Machine-learning estimates, not calculations

NbPd$_{3}$(001) on a barium stannate (100) substrate by ML-estimated r2SCAN+rVV10 (remark: this method failed a lab check: work of separation) => ideal work of separation 2.8 J m⁻²
scandium(0001)–Ca-terminated calcium titanate (010) interface by ML-estimated r2SCAN+rVV10 (remark: this method failed a lab check: a work of adhesion's change between two substrates) => ideal work of separation 1.8 J m⁻²
chromium(111) on a LaPd$_{3}$(100) substrate by ML-estimated r2SCAN+rVV10 => ideal work of separation 3.9 J m⁻²
Fd-3m TiW(110) [bcc (110)] on Imm2 Cu2SnTe3(121) by ML-estimated r2SCAN+rVV10 => ideal work of separation 2.6 J m⁻²
potassium aurate (001) on a Hf$_{2}$N$_{2}$S(0001) substrate by ML-estimated r2SCAN+rVV10 => ideal work of separation 0.3 J m⁻²
Ba$_{3}$SnO(110) on a zirconium(0001) substrate by ML-estimated r2SCAN+rVV10 => ideal work of separation 1.3 J m⁻²
CuNbO$_{3}$(110) on a boron phosphide (100) substrate by ML-estimated r2SCAN+rVV10 => ideal work of separation 3 J m⁻²
P42/mnm MoO2(001) on P42/mnm TaO2(110) by ML-estimated r2SCAN+rVV10 => ideal work of separation 1.9 J m⁻²
tantalum(110) on a V$_{3}$Sn(100) substrate by ML-estimated r2SCAN+rVV10 => ideal work of separation 4.2 J m⁻²
Pt$_{6}$Si$_{5}$(001) on a lutetium(0001) substrate by ML-estimated r2SCAN+rVV10 => ideal work of separation 4.6 J m⁻²
ditungsten boride (211) on a LaMg(100) substrate by ML-estimated r2SCAN+rVV10 => ideal work of separation 3.2 J m⁻²
cubic tantalum nitride (100) on a calcium sulfate (010) substrate by ML-estimated r2SCAN+rVV10 (remark: this method failed a lab check: work of separation) => ideal work of separation 0.9 J m⁻²
Co$_{2}$MnSn(100) on a CoGa$_{3}$(001) substrate by ML-estimated r2SCAN+rVV10 => ideal work of separation 4 J m⁻²
tantalum triselenide (10$\bar{1}$) on a hexagonal molybdenum ditelluride (0001) substrate by ML-estimated r2SCAN+rVV10 (remark: this method failed a lab check: work of separation) => ideal work of separation 0.3 J m⁻²
rhombohedral alumina(0001) on a lithium sulfide (110) substrate by ML-estimated r2SCAN+rVV10 => ideal work of separation 1.8 J m⁻²
magnesium heptaboride (011) on a barium orthoplumbate (110) substrate by ML-estimated r2SCAN+rVV10 => ideal work of separation 2.9 J m⁻²
Ta$_{4}$AlC$_{3}$(0001) on a gallium antimonide (111)B substrate by ML-estimated r2SCAN+rVV10 (remark: this method failed a lab check: work of separation) => ideal work of separation 3.1 J m⁻²
titanium nitride (100) on a TiRe(111) substrate by ML-estimated r2SCAN+rVV10 => ideal work of separation 3.5 J m⁻²
Immm Ti3B4(001) on C2/c Ta2O5(111) by ML-estimated r2SCAN+rVV10 (remark: this method failed a lab check: work of separation) => ideal work of separation 2.7 J m⁻²
ruthenium aluminide (110)–lithium chloride (110) interface by ML-estimated r2SCAN+rVV10 (remark: this method failed a lab check: a work of adhesion's change between two substrates) => ideal work of separation 0.6 J m⁻²
diyttrium carbide (10$\bar{1}$4) on a rubidium tetrafluoroaluminate (001) substrate by ML-estimated r2SCAN+rVV10 (remark: this method failed a lab check: work of separation) => ideal work of separation 0.2 J m⁻²
Pm-3m ThTe(111) on R-3 CrBr3(0001) by ML-estimated r2SCAN+rVV10 (remark: this method failed a lab check: work of separation) => ideal work of separation 0.8 J m⁻²
I4/mcm Ta2B(001) on Imm2 Cu2SnTe3(010) by ML-estimated r2SCAN+rVV10 => ideal work of separation 2.5 J m⁻²
Pnma Sr2Si(100) on Pmc21 AlInN2(010) [wurtzite (10-10)] by ML-estimated r2SCAN+rVV10 => ideal work of separation 1.7 J m⁻²
fcc cobalt(111) on a gold(110) substrate by ML-estimated r2SCAN+rVV10 => ideal work of separation 2.9 J m⁻²
cobalt disilicide (110) on a trinickel phosphide (110) substrate by ML-estimated r2SCAN+rVV10 => ideal work of separation 3.1 J m⁻²
nickel(001)–ditantalum silicide (101) interface by ML-estimated r2SCAN+rVV10 (remark: this method has passed no lab check, and failed one on pairs that react) => ideal work of separation 4.9 J m⁻²
Fm-3m CoSi2(111) on Fm-3m Co2MnSi(111) by ML-estimated r2SCAN+rVV10 => ideal work of separation 6 J m⁻²
tungsten disilicide (001) on a TiRu(100) substrate by ML-estimated r2SCAN+rVV10 => ideal work of separation 6.1 J m⁻²
molybdenum diboride (10$\bar{1}$4) on a niobium arsenide (001) substrate by ML-estimated r2SCAN+rVV10 => ideal work of separation 4 J m⁻²
lanthanum zirconate (110) on a copper aluminum disulfide (110) substrate by ML-estimated r2SCAN+rVV10 => ideal work of separation 1 J m⁻²
Ti$_{3}$O(10$\bar{1}$1) on a GeAsSe(001) substrate by ML-estimated r2SCAN+rVV10 (remark: this method failed a lab check: work of separation) => ideal work of separation 2.8 J m⁻²